Approximate values from a learned model for materials that may not exist (not calculations):

Ge4 La1 Sb1 Ti15 (#139) was studied in ML-r²SCAN, where its predicted E$_{g}$ equals 0.0 eV.
Within ML-r2SCAN with HSE06 band edges, Ca vacancy in Ca3ScAlSiS8 (P21/c) (in the growth that favours it most) (remark: further charges may be stable) is found to have a defect formation energy at mid-gap of 0.6 eV.
non-crystalline Sc$_{0.76}$Y$_{0.24}$O$_{1.5}$ was studied in ML-r²SCAN (remark: a learned potential made the glass), where its DC dielectric constant equals 20.
Within ML-HSE06, O6 Sb1 Sr2 Y1 (#225) is found to have a predicted E$_{g}$ of 5.6 eV.
Within ML-r2SCAN+rVV10, Tl3USn2S6 (C2/m) is found to have an electron effective mass m* of 7 mₑ.
LaZn(100) on top of GaSb(100) was studied in ML-r2SCAN+rVV10 with HSE06 band edges (remark: this method failed a lab check), where its electron Schottky barrier equals 0.4 eV.
Within ML-r2SCAN+rVV10, single-layer GaS on a Nb(110) electrode is found to have an unrelaxed separation energy per unit area of 4.6 J m⁻².
Within ML-r²SCAN, Au3 B1 Ir2 (#11) is found to have a G-modulus of 39 GPa.
Within ML-r²SCAN, ordered Cd$_{0.5}$Zn$_{0.5}$Sb (#19) is found to have a high-frequency dielectric constant ε$_{∞}$ of 23.
Within ML-r²SCAN, the As2 Mg1 O8 Sn1 (001) surface (#12) (from the bulk band edges) is found to have an ionisation energy of 6.8 eV.
Within ML-r²SCAN, a-Co$_{0.41}$Mo$_{0.31}$Nb$_{0.15}$Fe$_{0.13}$ (remark: a learned potential made the glass) is found to have a ΔE$_{form}$ of 0.2 eV/atom.
Within ML-r²SCAN, Ga3 Ta1 (#191) is found to have an ω$_{p}$ of 3.4 eV.
Within ML-r2SCAN with hybrid band edges, single-layer MoS$_{2}$ covered by a-BO$_{1.09}$In$_{0.27}$ (remark: a learned potential made the glass; this method failed a lab check) is found to have a conduction-band offset ΔE$_{c}$ (B$_{1}$O$_{1.09}$In$_{0.27}$ minus MoS$_{2}$) of 2.1 eV.
the Ir1 Rh3 W2 (131) surface (#65) was studied in ML-r²SCAN, where its work function Φ equals 5.0 eV.
The (101) surface of V2Si (I4/mcm) was studied in ML-r²SCAN, where its surface energy per unit area equals 2.4 J m⁻².
the Ag1 S2 Y1 (10$\bar{1}$1) surface (#166) (from the bulk band edges) was studied in ML-r²SCAN, where its ionisation energy equals 5.8 eV.
non-crystalline P$_{0.63}$B$_{0.31}$Ge$_{0.06}$O$_{2.16}$ was studied in ML-r2SCAN with HSE06's shift (remark: a learned potential made the glass; this method failed a lab check), where its predicted Tauc-plot optical bandgap equals 6.6 eV.
Within ML-DD-r2SCANH with spin-orbit coupling, As7 Ge1 Si8 (#10) is found to have a predicted E$_{g}$ of 1.6 eV.
Within ML-r2SCAN+U, O9 P2 V2 Zn1 (#62) is found to have a G-modulus of 51 GPa.
the As2 Se2 Te1 (10$\bar{1}$4) surface (#160) was studied in ML-r²SCAN, where its ionisation energy equals 5.2 eV.
ordered Cs$_{0.5}$Rb$_{0.5}$Na$_{2}$F (#187) was studied in ML-r2SCAN+rVV10, where its ΔE$_{f}$ equals -1.4 eV/atom.
Within ML-PBEsol, Al3 Pt4 Ti1 (#51) is found to have a bulk elastic modulus of 208 GPa.
single-layer GaTe on a Zn(10$\bar{1}$0) electrode was studied in ML-r2SCAN+rVV10, where its unrelaxed separation energy per unit area equals 0.3 J m⁻².
Fe2 Ni1 (#139) was studied in ML-r²SCAN, where its ω$_{p}$ equals 7.0 eV.
the interface between Cr(110) and LaOCl(001) (matlockite structure) was studied in ML-r2SCAN+rVV10 with HSE06 band edges, where its electron Schottky barrier equals 1.4 eV.
Mg1 Pd3 Rh3 Si12 Sn1 (#15) was studied in ML-r²SCAN, where its bulk elastic modulus equals 143 GPa.
non-crystalline GaTaO$_{x}$N$_{y}$ (Ga:Ta = 91:9, O:N = 74:26) was studied in ML-r²SCAN (remark: a learned potential made the glass), where its energy of formation per atom equals -1.9 eV/atom.
In0.125Al0.875N/In0.1875Al0.5Ga0.3125N on GaN(0001) was studied in ML-HSE06 with spin–orbit coupling (remark: this method failed a lab check), where its CBM of In$_{0.1875}$Al$_{0.5}$Ga$_{0.3125}$N relative to In$_{0.125}$Al$_{0.875}$N equals -0.6 eV.
non-crystalline AlBO$_{x}$N$_{y}$ (Al:B = 66:34, O:N = 68:32) was studied in ML-r2SCAN with HSE06's shift (remark: a learned potential made the glass; this method failed a lab check), where its predicted Tauc-plot optical bandgap equals 5.2 eV.
Within ML-r²SCAN, Ba3 Ge4 O26 Ta6 (#189) is found to have a bulk elastic modulus of 122 GPa.
Within ML-PBEsol, B3 Ge2 Ni2 (#8) is found to have an electron-phonon resistivity at 300 K of 23 micro-ohm cm.
Within ML-r2SCAN+rVV10, amorphous Sb20Ge25Hf55 (remark: a learned potential made the glass) is found to have a mass density of 11.2 g/cm3.